- ZnO/Ga$_{0.875}$Al$_{0.125}$N heterostructure, coherently strained to (0001)-oriented In$_{0.25}$Al$_{0.75}$N: ML-HSE06 with spin–orbit coupling predicted bandgap of ZnO 2.50 eV
- GaN/In$_{0.125}$Al$_{0.5}$Ga$_{0.375}$N heterostructure, coherently strained to (0001)-oriented Mg$_{0.25}$Zn$_{0.75}$O: ML-HSE06 with spin–orbit coupling predicted bandgap of GaN 3.03 eV